Estimates for ideal, clean interfaces

crystal & functional & remark & work of separation W_sep [J/m2] \\
\hline
hexagonal WC(101̄0) on top of orthorhombic MgTe₂O₅(010) & ML-r2SCAN+rVV10 & this method failed a lab check: work of separation & 0.83 \\
hexagonal Ru₂B₃(101̄2) on top of rhombohedral CuInO₂(011̄2) & ML-r2SCAN+rVV10 & this method failed a lab check: work of separation & 1.77 \\
Fm-3m Al(100) on I4/mmm Ca4As2O(101) & ML-r2SCAN+rVV10 & this method failed a lab check: work of separation & 1.01 \\
R-3m Ti5Al2C3(0001) on P63mc PbI2(0001) & ML-r2SCAN+rVV10 & this method failed a lab check: work of separation & 1.46 \\
Pnma IrGe(001) on P4/nmm SrHCl(001) & ML-r2SCAN+rVV10 & this method failed a lab check: work of separation & 0.33 \\
Fm-3m Ir(111) on Imm2 Cu2SnTe3(101) & ML-r2SCAN+rVV10 & - & 2.52 \\
cubic HoTl(100) on top of α-B₆O(011̄2) & ML-r2SCAN+rVV10 & this method failed a lab check: work of separation & 3.85 \\
Ni(001) on TiSi2(001) (C54 structure) & ML-r2SCAN+rVV10 & this method has passed no lab check, and failed one on pairs that react & 5.1 \\
P63/mmc Be(10-10) on Fdd2 PtF4(110) & ML-r2SCAN+rVV10 & this method failed a lab check: work of separation & 4.03 \\
CoAl(110) on CaO(001) (rock salt structure) & ML-r2SCAN+rVV10 & this method failed a lab check: a work of adhesion's change between two substrates & 0.89 \\
chalcopyrite-type ZnSnSb₂(110) on top of orthorhombic PtO₂(100) & ML-r2SCAN+rVV10 & - & 2.27 \\
full-Heusler Co₂FeSi(111) on top of A15 W(110) & ML-r2SCAN+rVV10 & - & 5.81 \\
cubic GaAs(110) on top of cubic Ge(111) & ML-r2SCAN+rVV10 & - & 1.29 \\
Ga(010)/Ti-terminated Ti₂SC(0001) stack & ML-r2SCAN+rVV10 & this method has passed no lab check, and failed one on pairs that react & 3.45 \\
Pa-3 CuS2(110) on Fm-3m Al(100) & ML-r2SCAN+rVV10 & - & 2.14 \\
Pt(111) on MoSi-ended Mo3Si(001) (A15 structure) & ML-r2SCAN+rVV10 & this method has passed no lab check, and failed one on pairs that react & 4.85 \\
P63/mmc Ti(10-10) on Pnma PbBr2(001) & ML-r2SCAN+rVV10 & this method failed a lab check: work of separation & 1.87 \\
cubic V₃Sb(100) on top of tetragonal Pd₄S(001) & ML-r2SCAN+rVV10 & - & 4.26 \\
TiSi₂(001) [Fddd] on top of rhombohedral Sr₃P₂O₈(0001) & ML-r2SCAN+rVV10 & this method failed a lab check: work of separation & 0.62 \\
Au(001)/NbC(110) stack & ML-r2SCAN+rVV10 & this method has passed no lab check, and failed one on pairs that react & 2.86 \\
Fm-3m Ag(110) on I4/mmm Ba3In2O6(001) & ML-r2SCAN+rVV10 & this method failed a lab check: work of separation & 1.09 \\
marcasite-type OsSb₂(101) on top of cubic CaO(100) & ML-r2SCAN+rVV10 & - & 0.76 \\
413 MAX phase AlTi₄N₃(0001) on top of oP₁₀-CrB₄(001) & ML-r2SCAN+rVV10 & - & 5.03 \\
face-centered cubic Rh(111) on top of antifluorite Na₂O(111) & ML-r2SCAN+rVV10 & this method failed a lab check: work of separation & 0.63 \\
P4/mmm FePt(101) on Pnma ZrGe(010) & ML-r2SCAN+rVV10 & - & 3.24 \\
monoclinic TaSb₂(201̄) on top of bct In(110) & ML-r2SCAN+rVV10 & - & 1.22 \\
monoclinic Ga₂S₃(010) on top of trigonal CaMg₂N₂(0001) & ML-r2SCAN+rVV10 & - & 0.85 \\
tetragonal PdHg(111) on top of cubic GaSb(100) & ML-r2SCAN+rVV10 & this method failed a lab check: work of separation & 1.81 \\
Im-3m W(110) on P-3m1 SrZn2P2(10-11) & ML-r2SCAN+rVV10 & this method failed a lab check: work of separation & 1.97 \\
P42/m PdS(110) on R-3m NaScO2(10-14) & ML-r2SCAN+rVV10 & - & 0.51 \\
C2/m As2Te3(001) on P2/c YTaO4(001) & ML-r2SCAN+rVV10 & - & 0.35 \\
Pm-3m LaCd(100) on P6/mmm TaB2(0001) & ML-r2SCAN+rVV10 & - & 3.83 \\